Surrogate-model predictions

1. HfO2 (space group Pca21), Na on Hf's site next to P on Hf's site: ML-predicted HSE06 (remark: shallow levels aren't counted) (6-/4-) charge transition level above the VBM 5.58 eV